ML-r2SCAN+rVV10 predicts that BaIn4Se7 (barium indium selenide) (Pmn2_1) has a mean electron effective mass of 0.25 m_e.

ML-r2SCAN predicts that NiInF3 (nickel indium fluoride) (R3m) has a mean electron effective mass of 0.7 m_e.

ML-r2SCAN predicts that Ca2ScSbO6 (C2/m) has a mean electron effective mass of 0.7 m_e.

ML-r2SCAN+rVV10 predicts that K2Au2SnS4 (P-1) has a mean electron effective mass of 0.5 m_e.

ML-r2SCAN+rVV10 gives C17H18S2 (P2_1) a mean electron effective mass of 5 m_e.

ML-r2SCAN predicts that SrCdMnSe3 (Cmcm) has a mean electron effective mass of 0.3 m_e.

ML-r2SCAN+U predicts that Re2OF3 (Pnma) has a mean electron effective mass of 5 m_e.

ML-r2SCAN predicts that Rb2In4O7 (rubidium indium oxide) (P-31m) has a mean electron effective mass of 0.27 m_e.

ML-r2SCAN predicts that Ba2MgRhO6 (I4/m) has a mean electron effective mass of 1.3 m_e.

ML-r2SCAN+rVV10 gives Th3HfO8 (thorium hafnium oxide) (Pm-3m) a mean electron effective mass of 1.2 m_e.

ML-r2SCAN+rVV10 predicts that Ba2SeS4 (I4/mmm) has a mean electron effective mass of 0.3 m_e.

ML-r2SCAN+rVV10 gives C22H12MnO8 (P-1) a mean electron effective mass of 5 m_e.

ML-r2SCAN, without spin-orbit coupling, over all directions gives RaTiO3 (radium titanium oxide) (Pm-3m) a mean electron effective mass of 0.7 m_e.

ML-r2SCAN predicts that La(OH)3 (P6_3/m) has a mean electron effective mass of 0.6 m_e.

ML-r2SCAN+rVV10 predicts that Ge7As7P24 (P-1) has a mean electron effective mass of 0.8 m_e.

ML-r2SCAN gives MgB16N16 (P3m1) a mean electron effective mass of 0.7 m_e.

ML-r2SCAN+U gives IrMn3O8 (P-1) a mean electron effective mass of 2.5 m_e.

ML-r2SCAN+U gives FeHfPaO6 (iron hafnium protactinium oxide) (P4_2nm) a mean electron effective mass of 25 m_e.

ML-r2SCAN+rVV10 gives C4H12Br5N (C2/c) a mean electron effective mass of 1.3 m_e.

ML-r2SCAN predicts that Li2SiTeO6 (R3) has a mean electron effective mass of 0.7 m_e.

ML-r2SCAN+rVV10 predicts that RbNaSe (rubidium sodium selenide) (Pnma) has a mean electron effective mass of 0.25 m_e.

ML-r2SCAN+rVV10 gives LiGeS2 (P-1) a mean electron effective mass of 0.6 m_e.

ML-r2SCAN+rVV10 predicts that AsTe2 (P2_1) has a mean electron effective mass of 0.4 m_e.

ML-r2SCAN+rVV10 predicts that Na3Pb2PaSe6 (sodium lead protactinium selenide) (C2/m) has a mean electron effective mass of 22 m_e.